Estimates, from a fitted model

ML-estimated shear modulus [GPa]:
Y0.94Sc0.06B5.9 is 79
Cu2GaMn is 42.7
CsFe1.966Co0.034As2 is 26.1
KDyF4 is 25.9
EuCo1.1Ni0.9As2 is 38.0
MgS2 is 38.6
MnGe7 (space group I4/mmm) is 53
Li0.06Na0.94Br is 11.6